Neural-network predictions for materials that may not exist (not calculations)

In5NiS8 [P2/m] was studied in ML-r2SCAN, where its vibrational contribution to the free energy at 50 K equals 33.6 meV per atom.

Au3Mg2P [P63/mmc] was studied in ML-r2SCAN, where its ρλ product along the best axis equals 14.5 ×10⁻¹⁶ Ω m².

Within ML-HSE06, Ag2SnTeS2 [P21/c] is found to have a predicted direct gap Eg^dir of 1.25 eV.

Br2GeSm2 [P-3m1] was studied in ML-r²SCAN + SOC, where its spin-orbit-induced spin splitting in the conduction band equals 0.0 meV.

Within ML-r2SCAN, Bi4PdPt3 [Pmm2] is found to have an interband contribution to ε2 at 1 eV of 43.1.

Within ML-HSE06, Hf2La2O5S2 [I4/mmm] is found to have a refractive index anisotropy (Δn) of 0.025.

Fe3As [Fm-3m] was studied in ML-r2SCAN, where its magnitude of the spin polarisation P at the Fermi energy equals 51.1 %.

Within ML-r²SCAN+rVV10, C5H4WNO3P [P21/c] is found to have a width of the largest phonon bandgap of 1501 cm^-1.